Estimated by a model fitted to DFT

cubic zirconia(111) with an A15 Nb3Te(111) overlayer
functional: surrogate r²SCAN+rVV10
remark: this method failed a lab check: work of separation
work of separation per unit area: 1.9 J/m²

cubic cobalt aluminate (100) with a L12 ScRh3(110) overlayer
functional: surrogate r²SCAN+rVV10
remark: this method failed a lab check: work of separation
work of separation per unit area: 3 J/m²

sodium(110)/Zr-terminated zirconium tin carbide (0001) interface
functional: surrogate r²SCAN+rVV10
remark: this method has passed no lab check, and failed one on pairs that react
interface separation energy: 1.3 J/m²

tetragonal silver indium selenide (101) with a tetragonal Nb3B2(110) overlayer
functional: surrogate r²SCAN+rVV10
remark: this method failed a lab check: work of separation
work of separation per unit area: 2.9 J/m²

rock-salt sodium iodide (110) with a hexagonal zirconium(0001) overlayer
functional: surrogate r²SCAN+rVV10
remark: this method failed a lab check: work of separation
work of separation per unit area: 0.8 J/m²

C49 zirconium disilicide (001) with a tantalum nitride (10-11) [P-62m] overlayer
functional: surrogate r²SCAN+rVV10
work of separation per unit area: 2.9 J/m²

I4/mmm Hf3Te2(001) on P4/nmm BiOI(001)
functional: surrogate r²SCAN+rVV10
remark: this method failed a lab check: work of separation
work of separation per unit area: 0.3 J/m²

tetragonal zirconium dihydride (101) with a bcc chromium(110) overlayer
functional: surrogate r²SCAN+rVV10
work of separation per unit area: 2.8 J/m²